Surrogate-model predictions

Calculations on a Re atom occupying an In lattice site neighboring an O atom occupying a P lattice site in zinc-blende indium phosphide with ML-estimated HSE06 yield a binding energy of the complex for neutral pair from neutral constituents (positive = bound) of 0.61 eV.

With estimated HSE06, we obtain for a Ti atom occupying a Mo lattice site neighboring a Re atom occupying a Mo lattice site in molybdenite (molybdenum disulfide) (P6<sub>3</sub>/mmc) a binding energy of the complex for (Re<sub>Mo</sub>-Ti<sub>Mo</sub>)<sup>×</sup> from Re<sub>Mo</sub><sup>•</sup> + Ti<sub>Mo</sub>′ (positive = bound) of 0.44 eV.

With estimated HSE06, we obtain for the B vacancy neighboring a W atom occupying a B lattice site in c-boron nitride a binding energy of the complex for neutral pair from neutral constituents (positive = bound) of 6.55 eV.

Calculations on a Ti atom occupying a Hf lattice site neighboring an I atom occupying an O lattice site in ordered Hf<sub>0.5</sub>Zr<sub>0.5</sub>O<sub>2</sub> (Pc) (chemically ordered alloy) with ML-predicted HSE06 yield a binding energy of the complex for (I<sub>O</sub>-Ti<sub>Hf</sub>)′′ from I<sub>O</sub>′ + Ti<sub>Hf</sub>′ (positive = bound) of 0.88 eV.

Calculations on the K interstitial neighboring a P atom occupying a Ge lattice site in zinc-blende Si<sub>0.5</sub>Ge<sub>0.5</sub> (chemically ordered alloy) with ML-HSE06 yield a binding energy of the complex for E<sub>F</sub> at the CBM (positive = bound) of 0.27 eV.

Calculations on Ag on Ge's site next to interstitial Fe in α-quartz GeO2 (P3121) with ML-predicted HSE06 yield a binding energy of the complex for (Ag<sub>Ge</sub>-Fe<sub>i</sub>)<sup>•</sup> from Ag<sub>Ge</sub>′ + Fe<sub>i</sub><sup>••</sup> (positive = bound) of 3.08 eV.

Calculations on the H interstitial neighboring an Y atom occupying a Si lattice site in quartz (silica) (P3<sub>2</sub>21) with ML-HSE06 yield a binding energy of the complex for (Y<sub>Si</sub>-H<sub>i</sub>)<sup>•</sup> from Y<sub>Si</sub><sup>×</sup> + H<sub>i</sub><sup>•</sup> (positive = bound) of 1.35 eV.

Calculations on the Ni interstitial neighboring a Be substitutional in α-germanium with ML-predicted HSE06 yield a binding energy of the complex for (Be<sub>Ge</sub>-Ni<sub>i</sub>)′ from Be<sub>Ge</sub>′′ + Ni<sub>i</sub><sup>×</sup> + h⁺ (positive = bound) of 0.75 eV.